Values estimated by a neural network (not simulated directly):

[ML-r²SCAN+rVV10] a-HfLaOxNy (Hf:La = 74:26, O:N = 32:68) (remark: a learned potential made the glass): E_form = -2.4 eV/atom
[ML-r²SCAN+rVV10 with HSE06 band edges] Ge4Se9 in Pca21, orthorhombic, bromine-on-selenium substitution (BrSe) (remark: further charges may be stable): (1-/0) defect level above the top of the valence band = 1.3 eV
[ML-HSE06+SOC] GaAs1−xPx (x = 0.125)/Zn0.4375Mg0.5625S0.9375Te0.0625 heterojunction (substrate: GaAs(110)) (remark: this method failed a lab check): band offset VBM(first layer) − VBM(second layer) = 1.5 eV
[ML-BEEF-vdW, on RPBE's structures] LaWC2(011) in Pnma, orthorhombic: BEEF-vdW sulfur adsorption energy E_ads = -2.6 eV
[ML-r²SCAN+rVV10] Sr3Zr2Cd4Te2S9 in C2/c, monoclinic: predicted band gap = 1.0 eV
[ML-r2SCAN meta-GGA] LiAg7Hg8S8(201) in C2/m, monoclinic: E_surf = 0.3 J/m²
[ML-r2SCAN meta-GGA] CaLu5Sc5HfO18 in Cm, (110) surface: E_surf = 1.2 J/m²
[ML-r2SCAN meta-GGA] Ra2Na4SnGeS8 in P4mm, tetragonal: isotope-pure κ_ph at T = 300 K, averaged over directions (BTE, r2SCAN) = 0.7 W/m-K